Estimates for ideal, clean interfaces

1. Cmcm ScGe(010) on P63/mcm Ti5Si3(0001): ML-r2SCAN+rVV10 work of separation 2.41 J/m²